ML-r2SCAN+rVV10 gives Cl1 Gd2 H10 I2 O2 P1 in P21, #4 an estimated band gap of 2.7 eV.

ML-r2SCAN+rVV10 predicts that In3Bi3H11C8N11 in P-1, #2 has an estimated band gap of 1.7 eV.